Co2 Ge1 Ir1 (101) (#38) was studied in ML-DFT (r2SCAN), where its surface energy σ equals 1.67 J/m².
A neutral missing manganese atom (VMn) in Cu7 Mn2 (#164) (Mn-rich) was studied in ML-DFT (r2SCAN), where its ΔE_f equals 1.07 eV.
Sb2 Sc2 Te5 (#2) was studied in ML-r²SCAN+rVV10, where its formation energy from the elements equals -0.79 eV per atom.
Ge35Se65 glass was studied in ML-hybrid DFT (HSE06) (remark: a learned potential made the glass), where its predicted gap without tail states equals 2.14 eV.
Br9 Cr2 Cs3 (20-21) (#194) (from the bulk band edges) was studied in ML-r²SCAN+U+rVV10, where its valence band maximum below the vacuum level equals 6.40 eV.
a triclinic Mg2V2O7(001)/hexagonal V2AlC(0001) stack was studied in ML-r²SCAN+rVV10 (remark: this method failed a lab check), where its W_sep equals 2.89 J/m².
Within ML-DFT (r2SCAN), Sn0.5Mg0.24Ga0.19W0.07O1.735 glass (remark: a learned potential made the glass) is found to have a low-frequency dielectric constant of 13.5.
Bi2 Cu3 Fr1 K2 (#166) was studied in ML-hybrid DFT (HSE06), where its predicted E_gap equals 1.50 eV.
Within ML-r²SCAN+rVV10, AgGaSnSiP4 (C2/m) is found to have an average LTC at 300 K excluding isotope scattering, from r2SCAN Boltzmann transport calculations of 7.3 W/(m·K).
Al16 Ge1 Se8 Si7 (#5) was studied in ML-r²SCAN+rVV10, where its average electron effective mass equals 0.49 m_0.
Al4 Ga8 Ge3 S3 Sb6 (#121) was studied in ML-DFT (r2SCAN), where its bulk modulus B equals 59 GPa.
Ge1 Mo1 O3 Sc4 (#4) was studied in ML-DFT (r2SCAN), where its formation energy from the elements equals -2.37 eV per atom.
an Al0.125Ga0.875As0.5625Sb0.4375/GaAs1−xSbx (x = 0.3125) heterostructure, strained to GaAs (001) was studied in ML-HSE06 + spin-orbit coupling (remark: this method failed a lab check), where its valence band offset E_v(first layer) − E_v(second layer) equals 0.05 eV.
Sulfur vacancy hopping in hafnium disulfide (HfS2) (#164) (ion charge: -2, path: the easiest) was studied in ML-r²SCAN+rVV10 on a learned potential's paths, where its E_m equals 1.74 eV.
A magnesium atom occupying a silicon lattice site (MgSi) in silicon triboride (SiB3) (#74) was studied in ML-r²SCAN with HSE06 band edges (remark: further charges may be stable), where its acceptor ionization energy (0/1-) equals 1.17 eV.
the Ge(111)/Ta2AlC interface was studied in ML-r²SCAN with HSE06 band edges (remark: this method failed a lab check), where its electron barrier height equals 0.48 eV.